1. glassy Si-Ta-Ba-Sc-O (cation ratio Si:Ta:Ba:Sc = 54:30:12:4): ML-r2SCAN+rVV10 (remark: a learned potential made the glass) average coordination number of the cations 5.0
2. GdO3V (No. 2): ML-r2SCAN+U and HSE06 electronic polarizability αe 8 Å³ per formula unit
3. C2H5NaN3O4PS (No. 2), neutral vacancy on the hydrogen sublattice, H-rich: ML-r2SCAN+rVV10 change in total magnetic moment 1.0 Bohr magnetons
4. molybdenum diphosphide (No. 6): ML-r²SCAN Pugh's ratio B/G 1.4
5. Y2Pd4CuSi3 (P-4m2): ML-r²SCAN Debye temperature TD 286 K
6. Al2CNb3 (No. 213): ML-r²SCAN real part of the relative permittivity at 633 nm 3
7. O8WZr3 (No. 2): ML-r²SCAN universal elastic anisotropy (AU) 0.6
8. AlLaS2 (No. 6): ML-r²SCAN bulk modulus 78 GPa
9. CCoNS (No. 160): ML-r2SCAN+rVV10 with independent particles and HSE06's gap reciprocal dispersive power 11
10. Mg8Ir3PdTe4 (R-3m): ML-r2SCAN+rVV10 heat of formation with spin-orbit effects included -0.5 eV per atom
11. As2Ba2Cu (No. 12): ML-r2SCAN+rVV10 elastic modulus c12 28 GPa
12. Hg2OTe (No. 122): ML-HSE mean atomic volume 26 Å³/atom
13. Fm-3m Al(100) on Pnma BaBr2(101): ML-r2SCAN+rVV10 shortest interatomic distance across the interface 2.8 Å
14. Al3Pd (No. 194), neutral vacancy on the palladium sublattice, Pd-rich: ML-r²SCAN unrelaxed defect formation energy 3.3 eV
15. Sr5Ce3 (I4/mcm): ML-r²SCAN elastic modulus c13 9 GPa
16. As2BiO8Y (No. 119): ML-r²SCAN square of the largest thickness-shear coupling factor k 3 %
17. NiBi3 (P-3c1): ML-r2SCAN+rVV10 reflectance (λ = 550 nm) 64 %
18. Ta2W3Mo2 (R-3m): ML-r²SCAN logarithmic volume derivative of the magnetic moment 7.6
19. Au2Sb3Sn (No. 148): ML-r2SCAN+rVV10 lowest free-carrier plasma energy 4.0 eV
20. AlPdSn (No. 189): ML-r²SCAN resistivity × MFP along the best axis 12 ×10⁻¹⁶ Ω m²
21. arsenopyrite-type FeSSb, bromine substituting for sulfur: ML-r2SCAN with HSE06 band edges (remark: further charges may be stable) Ec − ε(0/-1) 0.1 eV
22. BeSnSb2 (I-42d): ML-r2SCAN+rVV10 estimated dE_g^dir/d ln V 1.1 eV
23. glassy La-Ta-Si-Na-O (cation ratio La:Ta:Si:Na = 44:37:11:8): ML-r2SCAN+rVV10 (remark: a learned potential made the glass) average coordination number of the cations 6.3
24. Ca5HfMgO3S5 (No. 7): ML-r2SCAN, of the electrons alone, at long wavelengths refractive index 2.1